Neural-network predictions for possibly hypothetical materials (not first-principles results).

Calculations on Ca₂LiPN₂ (P4₂/mnm) with ML-HSE06 yield a predicted band gap Eg of 1.06 eV.

With ML-r2SCAN+rVV10, we obtain for SnRb₂IBrF₂ (I4mm) an effective mass of holes of 0.54 m_e.

With ML-r2SCAN, we obtain for Re₂PdO₈(11-20) (R-3m) an ionization energy of 7.89 eV.

Calculations on GaBeON (P4₂/m) with ML-HSE06 yield a predicted band gap Eg of 4.37 eV.

With ML-HSE06, we obtain for HfOS (P4/nmm) a predicted band gap Eg of 1.81 eV.

With ML-r2SCAN+rVV10, we obtain for ZnAlSnSb3 (Imm2) (at 300 K) a kL (no isotope scattering) of 15.4 W m⁻¹ K⁻¹.

Calculations on amorphous MgO/Al₂O₃-doped SiO₂ (13.7 mol% MgO and 5.3 mol% Al₂O₃) with ML-HSE06 (remark: a learned potential made the glass) yield a predicted electronic band gap taking tail states into account of 5.78 eV.

With ML-r2SCAN, we obtain for NiZr₃S (Cmcm) a K0 of 137 GPa.

Calculations on the Ga₀.₆₈₇₅In₀.₃₁₂₅As/Cd₀.₆₂₅Zn₀.₃₇₅Se heterojunction grown on InP(110) with ML-HSE06+SOC (remark: this method failed a lab check) yield a valence band step from Zn₀.₃₇₅Cd₀.₆₂₅Se to In₀.₃₁₂₅Ga₀.₆₈₇₅As of 0.89 eV.

Calculations on Ba₈Mo₃O₂₀S (Pm) with ML-HSE06 yield a predicted band gap Eg of 4.20 eV.

Calculations on CuS (F-43m) with ML-r2SCAN yield an average linear thermal expansion coefficient at room temperature of 8.4 10⁻⁶/K.

With ML-r2SCAN+rVV10 and HSE06, we obtain for ordered Ba₀.₅Sr₀.₅GeI₄ (Cm) a clamped-ion dielectric permittivity ε(∞) of 5.44.

With ML-HSE06, we obtain for TiY₂NaO₅Cl(103) (P4/nmm) (from the bulk band edges) an ionization energy of 6.62 eV.

Calculations on Ag₆Ge₆Sb₅AsSe₁₈ (P1) with ML-r2SCAN yield a G of 12.7 GPa.

Calculations on Pbca PdSe2(001) on C2/c LuNbO4(010) with ML-r2SCAN+rVV10 with HSE06 band edges yield a valence band step from LuNbO₄ to PdSe₂ of 3.24 eV.

With an ML model of the study of adsorption in HSE06+D4 (starting from r2SCAN's structures), we obtain for TaMoO(001) (P4/nmm) a ΔE_ads(CO) at the HSE06-D4 level of -0.88 eV.

Calculations on GaP(001) covered by Mg with ML-r2SCAN yield an interfacial energy σ of -0.03 J/m2.

With ML-r2SCAN+rVV10, we obtain for Pa₂BaSe₆ (P-3m1) a predicted band gap Eg of 1.24 eV.

With ML-r2SCAN+rVV10, we obtain for CoAu₂(CN)₈·8H₂O (P-1) an average electron effective mass of 11.0 m_e.

Calculations on ordered Cd₀.₅Zn₀.₅Tl₂Te₂S₂ (Pm) with ML-r2SCAN+rVV10 yield a predicted band gap Eg of 0.18 eV.

With ML-r2SCAN+rVV10, we obtain for cubic FeCo(110) grown on tetragonal ThOSe(001), coincidence cell 2 (remark: this method failed a lab check) a work of separation of 1.48 J/m2.

Calculations on Hf_Bi in BiSbS₃ (Pnma) with an ML model of the study of a defect (r2SCAN+rVV10, against HSE06's band edges) (remark: further charges may be stable) yield a defect formation energy (DFE) with EF at the center of the band gap, under defect-favoring growth conditions of 0.26 eV.

With ML-r2SCAN on a learned potential's paths, we obtain for V_N migration in ZrN (Fm-3m) (path: the easiest) a migration barrier of 3.23 eV.

With ML-r2SCAN+rVV10, we obtain for tetragonal MnPd(001) grown on rhombohedral Ga₂O₃(0001) (remark: this method failed a lab check) a work of separation of 1.88 J/m2.

Calculations on NiCa₅O₆(010) (C2/m) (from the bulk band edges) with ML-r2SCAN+U yield an ionization energy of 4.28 eV.

With ML-r2SCAN+rVV10, we obtain for amorphous Al₂O₃-B₂O₃-ZrO₂ (molar ratio 72.8:21.4:5.8) (remark: a learned potential made the glass) a volumetric mass density of 3.03 g cm⁻³.

With ML-r2SCAN, we obtain for Pt₂La₅Te (I4/mcm) a plasma frequency ωp of 2.06 eV.

With ML-HSE06, we obtain for P₂Cl₄ (P-1) a predicted band gap Eg of 3.28 eV.

With ML-r2SCAN+rVV10, we obtain for MnTi₆Ge(10-14) (R3m) a surface formation energy of 2.14 J/m2.

With ML-r2SCAN+rVV10, we obtain for amorphous Se₅₀Ge₃₈Te₁₂ (remark: a learned potential made the glass) a volumetric mass density of 4.59 g cm⁻³.

Calculations on Lu₂CdGeP₄ (I-42m) with ML-r2SCAN+rVV10 yield a K0 of 77 GPa.

Calculations on TaNa₅O₅ (C2/c) with ML-r2SCAN+rVV10 yield a G of 32.0 GPa.